Ce3Y3Ag2Rh3Au3(0001) surface in P-31c by ML-r²SCAN -> specific surface energy 0.9 J/m²
RaCa2O3 in P-3m1 by ML-r²SCAN (remark: without LO-TO splitting) -> top zone-centre optical mode 482 cm⁻¹
CuSc2Te(100) surface in P4/mmm by ML-r2SCAN+rVV10 -> specific surface energy 0.9 J/m²
SrAg2SiS4 in I222, Cl on S's site, in the growth that favours it most by ML-r2SCAN with HSE06 band edges (remark: further charges may be stable) -> formation energy (E_F = E_g/2) 1.7 eV
Ba7NaAl32Ga3Au21 in Pmm2 by ML-r²SCAN -> predicted E_g 0.0 eV
CoAg6Cl2F7 in P6/mcc by ML-r²SCAN -> electron effective mass 3 m_e
Y3Mg8Al12Zn2In14 in P-3m1 by ML-r²SCAN -> formation energy from the elements -0.1 eV per atom
Ag2HgGeS4 in Pc, Pm on the Hg site by ML-r2SCAN with HSE06 band edges (remark: further charges may be stable; 4f levels left out) -> (+/0) level relative to the valence band maximum 1.5 eV